Estimates, from a fitted model

The ML-estimated Debye temperature θ_D of Mn$_{3}$Si$_{1.97}$Ge$_{0.03}$Te$_{6}$ is 159 K at ambient temperature.
The ML-estimated refractive index of I4/mmm Ba2MnN2 is 2.77 at ambient temperature.